# Estimates from a network trained on simulations for real and hypothetical materials

MoO2F2 (molybdenum difluoride dioxide) (P-3) by ML-r2SCAN shifted to the HSE06 gap => static refractive index n(0) 1.93
Pb5Ga6In4Cl20 (F222) by ML-r2SCAN shifted to the HSE06 gap + spin-orbit coupling => static refractive index n(0) 2.15